formula & space group & system & theory & remark & result \\
\hline
Ba$_{8}$Mn$_{8}$O$_{21}$ & Pm & - & ML-r²SCAN+U, with HSE06's ε∞ & - & static dielectric constant κ 18 \\
NbMoFeRu$_{3}$ZnSi & P4/nmm & (001) facet & ML-PBEsol & - & surface energy per unit area 2.6 J/m^2 \\
amorphous Fe$_{85}$B$_{8}$Co$_{7}$ alloy & - & - & ML-r2SCAN & a learned potential made the glass; the modulus is about 15% above a fully relaxed glass's & Young's modulus 153 GPa \\
KAu$_{3}$Te$_{2}$ & P-3m1 & (10-11) facet & ML-r²SCAN+rVV10 & - & ionization energy 4.8 eV \\
C$_{7}$H$_{12}$Li$_{2}$O$_{11}$S & P-1 & - & ML-r²SCAN+rVV10 & - & electron effective mass 7 m0 \\
LiWRu2 & Fm-3m & (111) surface & ML-r2SCAN & - & WF 3.7 eV \\
amorphous Si35Al32Zn21Ba12 oxide & - & - & ML-r2SCAN & a learned potential made the glass & static dielectric constant ε$_{0}$ 8 \\
BiLuO$_{3}$–Pb$_{0.5}$Sr$_{0.5}$HfO$_{3}$ heterointerface, (001) orientation, at the in-plane lattice constant of Ba$_{0.5}$Pb$_{0.5}$ZrO$_{3}$ & - & - & an ML model of a dielectric-dependent hybrid + SOC & this method failed a lab check & band offset CBM(Sr$_{0.5}$Pb$_{0.5}$HfO$_{3}$) − CBM(BiLuO$_{3}$) 0.7 eV \\
Tl-doped Ru at 700 K & - & - & ML-r2SCAN & - & GB segregation free energy -1.0 eV \\
Nb$_{5}$VSb$_{2}$ & P-4m2 & (001) facet & ML-r2SCAN & - & WF 3.8 eV \\
C$_{3}$H$_{3}$N$_{3}$S$_{3}$ & P-1 & - & ML-r²SCAN+rVV10 & - & shear modulus 7 GPa \\
amorphous Si81La19 oxynitride with 8% N & - & - & an ML model of a learned potential & - & density ρ 3.1 g/cc \\
CeMgTl & P-62m & (10-11) facet & ML-r²SCAN+rVV10 & - & WF 3.2 eV \\
Ta$_{9}$Ti$_{7}$Cr$_{2}$CoGe$_{9}$ & Pm & (101) facet & ML-r2SCAN & - & WF 4.1 eV \\
Ca(111) on YAlO3(001) (orthorhombic perovskite structure) & - & - & ML-r²SCAN+rVV10 with HSE06 band edges & - & electron Schottky barrier 2.5 eV \\
Er in contact with c-BN (001) & - & - & ML-r²SCAN with HSE06 band edges & this method failed a lab check; 4f levels left out & electron Schottky barrier 3.5 eV \\
MgGa2 on c-BN(110) & - & - & ML-r2SCAN & - & interface energy E$_{int}$ 3.3 J/m^2 \\
amorphous Ta16Se84 & - & - & ML-r2SCAN & a learned potential made the glass & static dielectric constant ε$_{0}$ 12 \\
K$_{6}$Lu$_{2}$O$_{7}$ & P-1 & - & ML-r²SCAN+U & - & predicted band gap E$_{g}$ 2.7 eV \\
Sc$_{2}$Zn$_{9}$MoPd$_{13}$ & C2/m & - & ML-r2SCAN & - & Drude plasma frequency 3.0 eV \\
Be$_{15}$CrO$_{16}$ & P-4m2 & (001) facet & ML-r²SCAN+U & - & ionization energy 3.9 eV \\
BaAs$_{2}$O$_{6}$ & C2/c & - & ML-r2SCAN & without LO-TO splitting & highest-frequency Γ mode without LO–TO splitting 912 cm-1 \\
Li2Pt2Pd & R-3m & - & ML-r²SCAN+rVV10 & - & shear modulus 60 GPa \\
InP$_{0.9375}$As$_{0.0625}$–Al$_{0.1875}$In$_{0.8125}$As heterointerface, (001) orientation, at the in-plane lattice constant of InP & - & - & ML-HSE06 + SOC & this method failed a lab check & band offset CBM(In$_{0.8125}$Al$_{0.1875}$As) − CBM(InAs$_{0.0625}$P$_{0.9375}$) -0.2 eV \\